Machine-learning estimates, not calculations

Q: What does ML-estimated r2SCAN+rVV10 give for C2/m Al2O3(100) on I-42m Cu2CdSnS4(001)?
A: The work of separation is 0.4 J/m².

Task: estimate the ML-estimated r2SCAN+rVV10 result for P4/mmm CoPt(100) on F-43m CdSe(110) (remark: this method failed a lab check: work of separation).
Answer: work of separation 1.48 J/m²